## Rh3Ru4Ni2Ti6 (P-4m2)
ML-r2SCAN results
longitudinal speed of sound: 6.2 km/s

## MoCeCa2O6 (P21/c)
ML-r2SCAN+U results
longitudinal speed of sound: 6.7 km/s

## Pt2Bi2Zn2Ba3 (C2/m)
ML-r2SCAN+rVV10 results
longitudinal speed of sound: 2.9 km/s

## ScPdGa5 (P4/mmm)
ML-r2SCAN results
longitudinal speed of sound: 4.6 km/s

## InPdCaGe2 (I-4m2)
ML-r2SCAN results
longitudinal speed of sound: 4.3 km/s

## PtCo3La2As4 (P-4m2)
ML-r2SCAN results
longitudinal speed of sound: 4.9 km/s

## PdRhTa (P4mm)
ML-r2SCAN results
longitudinal speed of sound: 4.6 km/s

## Mg12YLa7Ge4 (Pmm2)
ML-r2SCAN results
longitudinal speed of sound: 4.3 km/s

## Zr2ScPtGa3Ge2 (Cmm2)
ML-r2SCAN results
longitudinal speed of sound: 4.7 km/s

## Lu4B3C4 (P-1)
ML-r2SCAN results
longitudinal speed of sound: 5.0 km/s

## Nd3SmFe4Si4C2 (C2/m)
ML-r2SCAN results
longitudinal speed of sound: 5.3 km/s

## Y3Sc (Cmcm)
ML-r2SCAN results
longitudinal speed of sound: 4.5 km/s